Surrogate-model predictions for materials that may not exist (not simulated directly).

When the AlAs0.0625Sb0.9375/In0.5625Al0.4375As heterojunction, (001) orientation, at the in-plane lattice constant of InP is calculated with ML-HSE06+SOC (remark: this method failed a lab check), the E_c(In0.5625Al0.4375As) - E_c(AlAs0.0625Sb0.9375) is -0.5 eV. We ran ML-HSE06+SOC on the In0.3125Al0.375Ga0.3125As0.25Sb0.75/In0.4375Ga0.5625As heterojunction, (110) orientation, at the in-plane lattice constant of AlAs0.1875Sb0.8125 (remark: this method failed a lab check) and found that its E_c(In0.4375Ga0.5625As) - E_c(In0.3125Al0.375Ga0.3125As0.25Sb0.75) is -1.0 eV. When the In0.3125Al0.4375Ga0.25P/In0.9375Al0.0625As heterojunction, (110) orientation, at the in-plane lattice constant of GaAs is calculated with ML-HSE06+SOC (remark: this method failed a lab check), the E_c(In0.9375Al0.0625As) - E_c(In0.3125Al0.4375Ga0.25P) is -0.7 eV. We ran ML-HSE06+SOC on the In0.25Ga0.75Sb/AlAs0.25Sb0.75 heterojunction, (001) orientation, at the in-plane lattice constant of InP (remark: this method failed a lab check) and found that its E_c(AlAs0.25Sb0.75) - E_c(In0.25Ga0.75Sb) is 0.1 eV.